Learned estimates of DFT results for known or invented materials (not first-principles results):

- sodium bismuth sulfide (NaBiS2) in C2/c: ML-HSE06 estimated band gap 1.38 eV